a-Ga7S37Sb23Te33 by ML-HSE06 (remark: a learned potential made the glass) → estimated gap without tail states 1.5 eV
La0.5Bi0.5Ga0.5Sc0.5O3/BaTiO3 on YScO3(001) by an ML model of a dielectric-dependent hybrid with spin–orbit coupling (remark: this method failed a lab check) → valence band lineup (La0.5Bi0.5Ga0.5Sc0.5O3 measured from BaTiO3) 0.6 eV
Ca15LaFe8Te7O46 [P1] by ML-r2SCAN+U and HSE06 → static dielectric constant ε_0 18
C16Cr4Ti3Y9 [Im-3m] by ML-r2SCAN → ρ(300 K) 104 μΩ-cm
Cs45Ti3O28 [R3] by ML-HSE06 → optical dielectric constant 3.5
Ba4Bi2Se15Sr2Y4 [Cc] by ML-r2SCAN+rVV10 (remark: without LO-TO splitting) → highest phonon wavenumber at q = 0 (without LO–TO splitting) 211 cm⁻¹
O12VY6 [R-3] by ML-r2SCAN → ΔH_f -3.5 eV/atom
CuInTe4Zr [P4/nmm] by ML-r2SCAN+rVV10 → plasma energy 1.2 eV
KPO3 [P212121] by ML-r2SCAN → bulk modulus K 25 GPa
cubic double perovskite strontium gallium tantalate, N-on-O substitution by ML-HSE06 (remark: further charges may be stable) → (0/-) defect level above the top of the valence band 1.7 eV
BiBrSe2V [C2/m] by ML-r2SCAN and PBEsol+U → optical dielectric constant 11
BaO11TeV2Y [P-1] by ML-HSE06 → estimated band gap 2.5 eV
amorphous La36Hf36Al28 oxide by ML-r2SCAN+rVV10 (remark: a learned potential made the glass) → Young modulus 110 GPa
Ge3MgO9Th [R-3], (11-20) slab by ML-r2SCAN → surface energy per unit area 1.2 J/m2
HgOZr3 [Cmcm] by ML-r2SCAN → rigidity modulus 67 GPa
Nb5Si3 on a c-BN(110) substrate by ML-r2SCAN → γ_int 4.0 J/m2
Bi2Pd5Sr2 [R-3m] by ML-r2SCAN → plasma energy 3.5 eV
amorphous Mn57Si43 oxide by ML-HSE06 (remark: a learned potential made the glass) → estimated band gap E_g including band-tail states 4.0 eV
Pd3Cr/a-HfO2 stack, with 4.5 O/nm² at the interface by ML-r2SCAN (remark: a learned potential made the glass) → work of adhesion W_ad for rigid separation 2.6 J/m2
Zr8N5O4 [Immm], (310) surface by ML-r2SCAN → work function Φ 2.2 eV
orthorhombic BaZnOS(010)/tetragonal TeO2(100) by ML-r2SCAN+rVV10 (remark: this method failed a lab check) → work of separation (WoS) 0.5 J/m2
AlGa4Ir6Zn [Immm] by ML-r2SCAN → plasma energy 5.2 eV
In0.875Al0.125P/In0.5Al0.5As0.3125P0.6875 heterostructure, strained to InP (001) by ML-HSE06 with spin–orbit coupling (remark: this method failed a lab check) → valence band lineup (In0.875Al0.125P measured from In0.5Al0.5As0.3125P0.6875) 0.0 eV
Nb4O11Tl2 [C2] by ML-HSE06 → estimated band gap 3.0 eV
C8Ni2O8W [P1], (100) slab, from the bulk band edges by ML-HSE06 → VBM depth below vacuum 6.7 eV
GaSb [P63mc], Nb on Ga's site by ML-r2SCAN+rVV10 with HSE06 band edges (remark: further charges may be stable) → (0/-) defect level above the top of the valence band 0.5 eV
AgBi3Se5 [C2/m] by ML-r2SCAN (remark: without LO-TO splitting) → highest phonon wavenumber at q = 0 (without LO–TO splitting) 187 cm⁻¹
CuPd2Ta [Pmmn], neutral missing Pd atom, μ_Pd at the Pd-rich limit by ML-r2SCAN → formation energy 2.3 eV
PdH on AlAs(110) by ML-r2SCAN with HSE06 band edges (remark: this method failed a lab check) → Schottky barrier to the conduction band 0.9 eV
Ca3Fe2Mo2O12 [Pm] by ML-HSE06 → optical dielectric constant 5.3
As8HgIn7NaTe2 [Fdd2] by ML-HSE06 → estimated band gap 0.5 eV
Ag2ErCuCl6 [P21] by ML-r2SCAN → optical dielectric constant 3.7